Machine-learning estimates, not calculations

{"formula": "cubic Y2O3", "sg": "Ia-3", "case": "nearest-neighbor pair of the oxygen vacancy and a Ti_Y substitution", "xc": "surrogate HSE06", "remark": "shallow levels aren't counted", "energy of the +3/+2 transition above the valence band top [eV]": 3.09}
{"formula": "monoclinic Ga2O3", "case": "Li_i-O_i complex", "xc": "ML-estimated HSE06", "remark": "shallow levels aren't counted", "transition level above valence band (+1/-1) [eV]": 2.61}
{"formula": "polar orthorhombic HfO2", "case": "fluorine atom at an interstitial site beside scandium substituting for hafnium", "xc": "ML-estimated HSE06", "remark": "shallow levels aren't counted", "-1/-2 ionization level above the VBM [eV]": 1.48}
{"formula": "4H-CSi", "case": "Ga replacing Si paired with vanadium replacing Si", "xc": "ML-estimated hybrid DFT (HSE06)", "remark": "shallow levels aren't counted", "double acceptor level (1-/2-) above Ev [eV]": 2.56}